Estimated by a model fitted to DFT

| Formula | Theory | Ideal work of separation [J m-2] |
|---|---|---|
| tetragonal Mn2Au(103)/cubic YZn(100) interface | ML-estimated r²SCAN+rVV10 | 2.6 |
| tetragonal YSi2(101)/tetragonal VNi3(112) interface | ML-estimated r²SCAN+rVV10 | 3.6 |